Surrogate-model predictions for possibly hypothetical materials.

ML-r2SCAN with HSE06's shift run on amorphous Ag59Se41 (remark: a learned potential made the glass; this method failed a lab check) finished: predicted Tauc gap = 1.1 eV
ML-r2SCAN on a learned potential's paths run on Zn4SeO3 (P-43m), Zn migration by the interstitial mechanism, charge: 2, path: the easiest finished: migration barrier = 0.4 eV
ML-r2SCAN+rVV10 run on HfGaC (P4/nmm) finished: predicted band gap = 0.0 eV
ML-HSE06 run on monoclinic C₁₀H₁₂O₂ (Cc) finished: predicted band gap = 4.7 eV
ML-HSE06 + spin-orbit coupling run on AlAs0.25Sb0.75/InAs0.6875P0.3125 on GaAs0.5P0.5(001) (remark: this method failed a lab check) finished: hole barrier from the first layer into the second = 0.4 eV
ML-r2SCAN run on rhombohedral La₂O₂S (07-72) (R-3) finished: ionization potential = 4.9 eV
an ML model of the study of a defect (r2SCAN+rVV10, against HSE06's band edges) run on cubic AsRhTe (P2₁3), point defect Hᵢ (remark: further charges may be stable) finished: defect's formation energy in mid-gap, under the growth that favours it = 1.4 eV
ML-r2SCAN run on ScZr3Ti2 (P-62m), (10-10) surface finished: adsorption energy of F by r2SCAN = -3.1 eV
ML-r2SCAN run on orthorhombic DyGaGe (0 1 0) (Cmcm) finished: surface energy = 1.0 J/m2
ML-r2SCAN+rVV10 run on Im-3m Ta(110) on Fm-3m Au(100) (remark: this method failed a lab check) finished: work of separation = 4.2 J/m²
ML-r2SCAN on a learned potential's paths run on rhombohedral GeLa₂Ni₃ (R-3m), migration of the Ni vacancy, path: the easiest finished: migration barrier = 0.9 eV
ML-r2SCAN run on amorphous Ta53Hf47 oxide (remark: a learned potential made the glass) finished: static dielectric constant = 18